Task: estimate the ML-r2SCAN+rVV10 with HSE06 band edges result for the NaBr(100)/rhombohedral BaTiO3(11-20) heterojunction.
Answer: band offset VBM(NaBr) − VBM(BaTiO3) 0.28 eV

Task: estimate the ML-r2SCAN+rVV10 with HSE06 band edges result for the cubic ZnS(111)B/InTaO4(010) heterojunction.
Answer: band offset VBM(ZnS) − VBM(InTaO4) 1.72 eV

Task: estimate the ML-r2SCAN+rVV10 with HSE06 band edges result for F-43m GaAs(100) on R-3m B6O(10-11), fit 3.
Answer: band offset VBM(GaAs) − VBM(B6O) 0.82 eV

Q: What does ML-r2SCAN+rVV10 with HSE06 band edges give for P42/mnm TiO2(100) on I41/amd CaCrO4(100)?
A: The band offset VBM(TiO2) − VBM(CaCrO4) is 0.90 eV.